Ta₂NiMo₆ (C2/m) was studied in ML-DFT (r2SCAN), where its ωp equals 4.18 eV.